Y0.39Si0.35Ta0.26O1.935 glass by ML-r2SCAN meta-GGA (remark: a learned potential made the glass) => predicted bandgap with tail states 4.10 eV
amorphous La46Al24Si22Ti8 oxide by ML-HSE06 hybrid DFT (remark: a learned potential made the glass) => predicted bandgap with tail states 5.13 eV
Si0.48Mg0.32Sc0.2O1.58 glass by ML-r2SCAN meta-GGA (remark: a learned potential made the glass) => predicted bandgap with tail states 4.33 eV
Ga18Sb39Se43 glass by ML-r²SCAN+D3 (remark: a learned potential made the glass) => predicted band gap (tail states excluded) 1.28 eV
As24Sb6Se37Te33 glass by ML-HSE06 hybrid DFT (remark: a learned potential made the glass) => predicted band gap (tail states excluded) 1.59 eV
Al0.1Se0.9 glass by ML-HSE06 hybrid DFT (remark: a learned potential made the glass) => predicted band gap (tail states excluded) 2.08 eV
Si0.56Ta0.32Al0.12OxNy glass (N/(N+O) = 0.28) by ML-r2SCAN meta-GGA (remark: a learned potential made the glass) => predicted bandgap with tail states 2.58 eV
Si0.61Ta0.33Ti0.06O2.165 glass by ML-r2SCAN meta-GGA (remark: a learned potential made the glass) => predicted bandgap with tail states 3.86 eV
amorphous Si82Mn18 oxynitride with 5% N by ML-r2SCAN meta-GGA (remark: a learned potential made the glass) => predicted bandgap with tail states 3.04 eV
As4Ga9S20Te67 glass by ML-r²SCAN+D3 (remark: a learned potential made the glass) => predicted band gap (tail states excluded) 0.96 eV
amorphous Ge42As17Te20Se21 by ML-HSE06 hybrid DFT (remark: a learned potential made the glass) => predicted band gap (tail states excluded) 1.46 eV
amorphous Si45Ta34Mg15Sc6 oxynitride with 34% N by ML-HSE06 hybrid DFT (remark: a learned potential made the glass) => predicted bandgap with tail states 3.57 eV